Estimated by a model fitted to DFT

At the ML-estimated r2SCAN+rVV10 level, the YVO$_{4}$(110)/BaBr$_{2}$(101) interface shows a W$_{sep}$ of 0.6 J/m^2.